Rough figures, taken from calculations and perturbed at random

[approximate HSE06 hybrid DFT] polar orthorhombic HfO2, Cr_i migration, q=0, unpaired electrons: 2 (remark: If the spin changes on the way, to 4 unpaired electrons, the barrier in r2SCAN could be as low as 1.75 eV; If the spin changes on the way, to 4 unpaired electrons, the barrier in HSE06 could be as low as 1.60 eV): energy barrier for migration along [0 0 1] = 2.32 eV
[approximate HSE06 hybrid DFT] wurtzite GaN (space group #186), (Ca_Ga + Be_i) complex: binding energy for neutral pair from neutral constituents (positive means attraction) = 4.14 eV
[approximate HSE06 hybrid DFT] 4H-SiC (space group #186), (As_Si + C_i) complex: (0/+) level relative to the valence band maximum = 2.11 eV